These calculated values have been blurred a little, so none is exact.

Q: What is the approximate HSE impurity transfer energy from bulk GaN to bulk In0.25Ga0.75N for S in place of N at the interface of In0.25Ga0.75N on GaN(0001) (2.85×10¹⁴ per cm²)? A: about -0.49 eV.
With the approximate HSE functional, the solute partitioning energy from silicon into Si0.5Ge0.5 for Si0.5Ge0.5 on (001) Si with Se substitution for either Ge or Si at the interface (1.69×10¹⁴ cm⁻²) (remark: the alloy is an ordered stand-in) works out to about 0.07 eV.
[approximate r²SCAN] The metastable trap level E_t − E_v (0/1−) for the As–B complex (As_{Si}–B_{Si}) in low quartz (SiO2) is about 4.65 eV.
If you need the E_seg relative to the bulk for the boron impurity occupying germanium site 3 in plane 4, surrounded by 1 Ge and 3 Si, at an amorphous Ti0.50(Si,Ge)0.50 contact on Si0.5Ge0.5 (sample 6), approximate r2SCAN (VASP, relaxed) gives about -0.20 eV.
What does approximate r²SCAN give for the impurity energy at the interface relative to the Si interior of Se in place of Ge or Si at the interface of Si0.75Ge0.25 on Si(001) (0.84×10¹⁴ per cm²) (remark: the alloy is an ordered stand-in)? about -0.08 eV.
Here the association energy (N_{O} (q = +2) + Zn_{Ga} (q = -1) → (N_{O}–Zn_{Ga}) (q = +1), isolated defects minus complex) for the N–Zn complex (N_{O}–Zn_{Ga}) in β-Ga2O3 (remark: N_O–Zn_Ga(+1) is lower with its parts further apart; N_O–Zn_Ga(+1) has rearranged away from the named sites; the host may rearrange around N_O–Zn_Ga(+1)) is given by approximate PBE0 as about 1.32 eV.
With exchange and correlation described by approximate HSE, the trap level E_t − E_v (7+/5+) for C on O's site next to Zr on Al's site in α-Al2O3 (R-3c) (remark: C_O–Zr_Al(+7) has rearranged away from the named sites; C_O–Zr_Al(+7) may not be converged; C_O–Zr_Al(+5) may not be converged; the host may rearrange around C_O–Zr_Al(+5); the host may rearrange around C_O–Zr_Al(+7)) is about -0.01 eV.
When the N–N complex (N_{S}–N_{S}) in molybdenite (MoS2) (P63/mmc) (remark: N_S–N_S(-2) has its parts in two layers) is treated with approximate r²SCAN, the E(d = 4.77 Å) − E(nearest pair) for q = -2 (lowest found) is about -0.05 eV.
Going by approximate r2SCAN+rVV10 with HSE06 band edges, the ΔE_c (top layer relative to the bottom layer) for the 2D heterostructure BiOCl/ZrNBr should be -0.1 eV.
In the approximate r²SCAN description of F migration by the vacancy mechanism in Ga2O3 (C2/m, β-phase, on O's site, paired with a vacancy of O, charge +1), the upper bound to the energy barrier for 2D migration in the (2 0 1) plane is 3.8 eV.
Going by approximate r2SCAN+rVV10, the work of separation (WoS) for hexagonal Co(0001) grown on Co2MnSn(111) should be about 4.3 J/m^2.
The entry for monolayer MoTe2 on Ag(100) records the approximate r2SCAN+rVV10 unrelaxed work of adhesion as about 0.62 J/m^2.
In the approximate HSE description of the Sn–vacancy complex (Sn_{In}–V_{In}) in zincblende InP (remark: Sn_In–v_In can rearrange into a lower defect; v_In can rearrange into a lower defect), the association energy (E_F at the CBM, isolated defects minus complex) is about 1.07 eV.
System: Mg on Zn's site next to S on O's site in wurtzite ZnO (P63mc); functional: approximate HSE; association energy (neutral defects, isolated defects minus complex): -0.49 eV.
In the approximate r²SCAN description of a crystalline IrMo gate on a-HfO2, with 4.5 O/nm² at the interface (remark: a learned potential made the glass), the unrelaxed W_sep is about 2.9 J/m^2.
System: the Ge–O complex (Ge_{C}–O_{C}) in diamond (C); functional: approximate HSE; association energy (neutral defects, isolated defects minus complex): about 2.4 eV.
